ML estimates:

Within ML-r2SCAN, NaSn [R-3m, #166] is found to have an absorption cross section per particle volume (C_abs/V) for a small sphere immersed in water, 700 to 1350 nm of 2.80 μm²/μm³.
LaLuTeO6 [P-31c, #163] was studied in ML-r2SCAN, where its m*_h,∥c equals 3.9 m₀.